Machine-learning estimates, not calculations

ML-predicted r2SCAN+rVV10 run on R-3 antimony triiodide (10-11) with a P63/mmc zirconium(10-11) overlayer (remark: this method failed a lab check: work of separation) finished: work of separation W_sep = 2.74 J/m²
ML-predicted r2SCAN+rVV10 run on Pm-3m HoHg(110) with a Fm-3m titanium nitride (100) overlayer finished: work of separation W_sep = 1.82 J/m²
ML-predicted r2SCAN+rVV10 run on Pbam Ru5Si3(110) on Immm Sr2PdO3(001) (remark: this method failed a lab check: work of separation) finished: work of separation W_sep = 1.6 J/m²
ML-predicted r2SCAN+rVV10 run on P-43m copper vanadium selenide (100) with a Fm-3m cobalt(100) overlayer (remark: this method failed a lab check: work of separation) finished: work of separation W_sep = 1.44 J/m²
ML-predicted r2SCAN+rVV10 run on P6/mmm TaB2(0001) on Pnma YCrO3(110) (remark: this method failed a lab check: work of separation) finished: work of separation W_sep = 2.56 J/m²
ML-predicted r2SCAN+rVV10 run on CrB-structured niobium monoboride (111) with a vanadium(110) overlayer (remark: this method has passed no lab check, and failed one on pairs that react) finished: work of separation W_sep = 5.34 J/m²
ML-predicted r2SCAN+rVV10 run on Ia-3 yttrium oxide (110) with a Pm-3m thorium monotelluride (110) overlayer (remark: this method failed a lab check: work of separation) finished: work of separation W_sep = 1.92 J/m²
ML-predicted r2SCAN+rVV10 run on P-43m Cu3NbS4(100) on Fd-3m Ca2Ta2O7(100) finished: work of separation W_sep = 1.01 J/m²